These calculated values have been blurred a little, so none is exact.

Our approximate r²SCAN+rVV10 with HSE06 band edges estimate of the electron barrier from the lower sheet into the upper for the HfNI/ZrNBr vdW heterojunction is about 0.7 eV.
Within the approximate HSE06 approximation, the binding energy (positive if they attract) (between neutral defects) for a nearest-neighbor Ge(Si)–Ge(Si) pair in diamond cubic Si (Fd-3m) takes the value 0.03 eV.
Entry for a nearest-neighbor Al(Si)–Al(Si) pair in 3C-SiC (F-43m): approximate r2SCAN transition level above valence band (0/-1) = 0.45 eV.
The binding energy (positive if they attract) (between neutral defects) for Se on As's site next to Te on As's site in zinc-blende GaAs (F-43m), according to approximate HSE06, is -0.40 eV.
Within approximate HSE06 with spin–orbit coupling, the hole barrier from the first layer into the second for the GaAs1−xSbx (x = 0.5625)/AlAs1−xSbx (x = 0.625) interface (substrate: InP0.9375Sb0.0625(001)) comes to 0.37 eV.
The approximate HSE06 binding energy (positive if they attract) (between neutral defects) for a nearest-neighbor Ga(Si)–P(Si) pair in diamond cubic Si (Fd-3m) is 2.2 eV.
